# A fitted model's guesses for materials that may not exist

Crystal	Space group	Functional	Result
GdFeNiGe2	#119	ML-r2SCAN	size of the spin polarisation at Fermi level 0 %
Fe4GaGe	#26	ML-r2SCAN	least unscreened plasma energy over polarisations 4.0 eV